Estimated by a model fitted to DFT

{"formula": "rutile (TiO2)", "case": "pair made of a substitutional Sr impurity at the Ti site and a substitutional Y impurity at the Ti site", "xc": "estimated HSE06", "association energy ((Sr_Ti-Y_Ti)⁺ formed from Sr_Ti⁰ + Y_Ti⁺, isolated defects minus complex) [eV]": 0.42}
{"formula": "ferroelectric orthorhombic HfO2", "case": "pair made of a substitutional C impurity at the Hf site and Co at an interstitial site", "xc": "ML-HSE06", "remark": "shallow levels aren't counted", "transition level ε(4-/5-) measured from the VBM [eV]": 5.34}
{"formula": "bixbyite In2O3", "sg": "Ia-3", "case": "pair made of a substitutional Sn impurity at the In site and Li at an interstitial site", "xc": "ML-estimated HSE06", "association energy (Fermi energy at the conduction band edge, isolated defects minus complex) [eV]": -0.35}
{"formula": "α-quartz GeO2", "case": "pair made of a substitutional Br impurity at the O site and Li at an interstitial site", "xc": "surrogate HSE06", "remark": "shallow levels aren't counted", "transition level ε(2+/0) measured from the VBM [eV]": 3.69}
{"formula": "WC-type TaN", "sg": "P-6m2", "case": "diffusion of the Sc_N-V_N complex", "xc": "ML-estimated r2SCAN", "migration barrier [eV]": 4.63}
{"formula": "cubic Sc2O3", "sg": "Ia-3", "case": "pair made of a substitutional Fe impurity at the Sc site and a substitutional Zr impurity at the Sc site", "xc": "surrogate HSE06", "remark": "shallow levels aren't counted", "transition level ε(3+/2+) measured from the VBM [eV]": 0.25}
{"formula": "wurtzite AlN", "sg": "P63mc", "case": "S on N's site next to Ta on Al's site", "xc": "ML-HSE06", "remark": "shallow levels aren't counted", "transition level ε(2+/+) measured from the VBM [eV]": 3.41}
{"formula": "rock-salt MgO", "case": "pair made of a substitutional F impurity at the O site and a vacancy on the O sublattice", "xc": "estimated HSE06", "remark": "shallow levels aren't counted", "transition level ε(+/0) measured from the VBM [eV]": 6.43}
{"formula": "bixbyite Y2O3", "case": "pair made of a substitutional Zn impurity at the Y site and a substitutional Zr impurity at the Y site", "xc": "ML-estimated HSE06", "remark": "shallow levels aren't counted", "transition level ε(2-/3-) measured from the VBM [eV]": 5.6}
{"formula": "diamond-cubic C", "sg": "Fd-3m", "case": "Zn hopping between interstitial positions, charge state +2", "xc": "surrogate HSE06", "migration barrier [eV]": 1.55}
{"formula": "tetragonal rutile SnO2", "case": "pair made of Be at an interstitial site and Mn at an interstitial site", "xc": "ML-HSE06", "remark": "shallow levels aren't counted", "transition level ε(2+/+) measured from the VBM [eV]": 2.6}
{"formula": "cubic BN", "case": "pair made of a vacancy on the B sublattice and vanadium at an interstitial site", "xc": "surrogate HSE06", "association energy (neutral defects, isolated defects minus complex) [eV]": 9.51}
{"formula": "4H-SiC", "sg": "P6_3mc", "case": "Hf hopping between interstitial positions, charge state +2", "xc": "estimated r2SCAN", "migration barrier [eV]": 2.31}
{"formula": "α-quartz SiO2", "sg": "P3_221", "case": "pair made of a substitutional N impurity at the O site and Cu at an interstitial site", "xc": "estimated HSE06", "association energy ((N_O-Cu_i)⁰ formed from N_O⁻ + Cu_i⁺, isolated defects minus complex) [eV]": 2.01}
{"formula": "fluorite CaF2", "case": "pair made of a substitutional O impurity at the F site and a substitutional W impurity at the Ca site", "xc": "ML-predicted HSE06", "association energy ((O_F-W_Ca)⁺ formed from O_F⁻ + W_Ca²⁺, isolated defects minus complex) [eV]": 2.3}
{"formula": "hexagonal La2O3", "sg": "P-3m1", "case": "Mg on La's site next to Mo on La's site", "xc": "ML-estimated HSE06", "association energy ((Mg_La-Mo_La)⁻ formed from Mg_La⁻ + Mo_La⁰, isolated defects minus complex) [eV]": 0.16}
{"formula": "sinoite (Si2N2O)", "case": "pair made of a substitutional Be impurity at the Si site and a substitutional P impurity at the Si site", "xc": "surrogate HSE06", "association energy ((Be_Si-P_Si)⁺ formed from Be_Si⁰ + P_Si⁺, isolated defects minus complex) [eV]": 0.55}
{"formula": "monoclinic ZrO2", "sg": "P2_1/c", "case": "pair made of a substitutional Cu impurity at the Zr site and the O self-interstitial", "xc": "ML-estimated HSE06", "association energy (neutral defects, isolated defects minus complex) [eV]": 1.44}
{"formula": "CuAu-type InGaAs2", "case": "pair made of a substitutional Al impurity at the Ga site and a substitutional Li impurity at the In site, atomically ordered alloy", "xc": "estimated HSE06", "association energy ((Al_Ga-Li_In)²⁻ formed from Al_Ga⁰ + Li_In²⁻, isolated defects minus complex) [eV]": -0.07}
{"formula": "diamond-cubic Ge", "sg": "Fd-3m", "case": "pair made of N on a lattice site and Ti on a lattice site", "xc": "ML-estimated HSE06", "association energy ((N_Ge-Ti_Ge)⁰ formed from N_Ge⁰ + Ti_Ge⁰, isolated defects minus complex) [eV]": 0.87}
{"formula": "wurtzite ZnO", "sg": "P63mc", "case": "Sn on Zn's site next to interstitial Cl", "xc": "estimated HSE06", "association energy (neutral defects, isolated defects minus complex) [eV]": 0.06}
{"formula": "HfZrO4", "sg": "Pc", "case": "Ba on Hf's site next to La on Zr's site, an ordered alloy", "xc": "estimated HSE06", "association energy ((Ba_Hf-La_Zr)⁰ formed from Ba_Hf⁺ + La_Zr⁻, isolated defects minus complex) [eV]": 0.42}
{"formula": "diamond cubic Si", "case": "pair made of N on a lattice site and Mn at an interstitial site", "xc": "ML-predicted HSE06", "remark": "shallow levels aren't counted", "transition level ε(+/0) measured from the VBM [eV]": 0.54}
{"formula": "α-Al2O3", "sg": "R-3c", "case": "pair made of a substitutional Ta impurity at the Al site and a substitutional Zr impurity at the Al site", "xc": "ML-estimated HSE06", "association energy ((Ta_Al-Zr_Al)⁻ formed from Ta_Al⁻ + Zr_Al⁰, isolated defects minus complex) [eV]": 2.02}